These notes report only estimates from a machine-learned model of what the named methods would give, not calculations or measurements. Some random noise has been added.

For the interfacial work of separation (both surfaces relaxed, impurity retained by the one that binds it more strongly) of chromium(110) on B-type pentoxide-structured tantalum pentoxide (111) with fluorine at 14.0 atoms per nm² trapped beneath the film (remark: this method failed a lab check: a work of adhesion's change between two substrates), ML-predicted r2SCAN+rVV10 yields 0.5 J/m2.
ML-predicted r²SCAN relaxed work of separation (impurity left on the energetically preferred surface) for a layer of titanium nitride (001) on a substrate of M′-fergusonite-structured yttrium tantalate (010) with 0.11 ML of oxygen sandwiched between them (remark: not checked against measurements): 0.9 J/m2.
The predicted relaxed adhesion energy (work per area to split the interface, minimized over which surface keeps the impurity) for the cobalt(0001)/rhombohedral oxyfluoride-structured yttrium oxyfluoride (0001) junction incorporating 1.2e15 nitrogen atoms per square centimetre (remark: this method failed a lab check: a work of adhesion's change between two substrates), using ML-predicted r2SCAN+rVV10, is about 0.4 J/m2.
The ML-predicted r2SCAN+rVV10 number for the relaxed work of adhesion of silicon carbide (110) (zinc blende type) coated with titanium nitride (001), with an amount of zirconium equivalent to 1/3 ML at the boundary (remark: this method failed its lab check) is 3.05 J/m2.
Our ML-predicted r²SCAN estimate of the relaxed work of separation for the CuAu(101)/tugarinovite-structured molybdenum dioxide (-101) boundary decorated with titanium at an areal density of 8.3 nm^-2 (remark: not checked against measurements) is 1.4 J/m2.
The predicted separation energy per unit area (after relaxation, impurity kept on the side that minimizes the energy) for niobium(110)/B-type pentoxide-structured niobium pentoxide (111) with oxygen at a dose of 1.4e15 cm^-2 between film and substrate (remark: this method failed a lab check: a work of adhesion's change between two substrates), using ML-predicted r2SCAN+rVV10, is about 1.49 J/m2.
Question: For copper(001) deposited over fluorine at a coverage of 0.62 ML on anti-anatase-structured dimolybdenum nitride (001) (remark: not checked against measurements), what is the impurity-modified work of separation in ML-predicted r²SCAN? Answer: 0.86 J/m2.
If ML-predicted r2SCAN+rVV10 is used for an interface holding 5.8 atoms of hydrogen per square nanometre between copper(111) and orthorhombic perovskite-structured lanthanum scandate (100) (remark: this method failed a lab check: a work of adhesion's change between two substrates), the resulting relaxed interfacial work of separation is 1.1 J/m2.
Note on hafnium oxide (-111) (baddeleyite type) coated with copper(111), with a sheet density of 9.2e14 carbon atoms per cm² at the boundary (remark: not checked against measurements): relaxed separation energy per unit area with ML-predicted r²SCAN is about 0.1 J/m2.
For the film-substrate work of separation (including relaxation, with the impurity remaining on the surface where it is more stable) of silica(001) (α-cristobalite type) covered first with 12.5 sulfur atoms per square nanometre and then with titanium nitride (001) (remark: this method failed a lab check: a work of adhesion's change between two substrates), ML-predicted r2SCAN+rVV10 yields 0.92 J/m2.
For reference, the ML-predicted r2SCAN+rVV10 film-substrate work of separation (including relaxation, with the impurity remaining on the surface where it is more stable) for bismuth(0001) on MnP-structured nickel germanide (011) with 13.3 atoms of carbon per square nanometre trapped beneath the film (remark: this method has passed no lab check, and failed one on pairs that react) is 0.3 J/m2.
This section concerns titanium nitride (001) in contact with FeB-structured titanium monosilicide (210) across an interface containing 7.2 atoms of magnesium per square nanometre (remark: this method has passed no lab check, and failed one on pairs that react), whose work of separation in ML-predicted r2SCAN+rVV10 is 1.53 J/m2.
Within the ML-predicted r2SCAN+rVV10 approximation, the relaxed work of adhesion for a film of rhodium(001) on rhombohedral trifluoride-structured aluminum fluoride (10-10) with 0.53 ML of nitrogen at the interface (remark: this method failed a lab check: a work of adhesion's change between two substrates) takes the value 0.17 J/m2.
Within the ML-predicted r²SCAN approximation, the separation energy per unit area (after relaxation, impurity kept on the side that minimizes the energy) for tantalum(110) on anti-rutile-structured dititanium nitride (111) with an amount of fluorine equivalent to 0.94 ML trapped beneath the film (remark: not checked against measurements) takes the value about 0.69 J/m2.
Based on ML-predicted r²SCAN, the work of separation for tin(100) on fluorite-structured cobalt disilicide (111) with 3.3 boron atoms per square nanometre trapped beneath the film (remark: not checked against measurements) is estimated at 1.4 J/m2.
The ML-predicted r²SCAN prediction for the relaxed adhesion energy (work per area to split the interface, minimized over which surface keeps the impurity) of molybdenum(110)/anti-anatase-structured dimolybdenum nitride (001) with 7.4e14 atoms/cm² of boron between film and substrate (remark: not checked against measurements) is 3.7 J/m2.
For a system consisting of the titanium nitride (001)/FeSi-structured cobalt monosilicide (110) junction incorporating chlorine at a dose of 1.2e15 cm^-2 (remark: this method has passed no lab check, and failed one on pairs that react), the ML-predicted r2SCAN+rVV10 work of separation is 1.8 J/m2.
For the relaxed work of adhesion of the gold(111)/C40-structured tantalum disilicide (11-21) interface with boron at an areal density of 3.5 nm^-2 (remark: this method has passed no lab check, and failed one on pairs that react), ML-predicted r2SCAN+rVV10 yields about 2.56 J/m2.
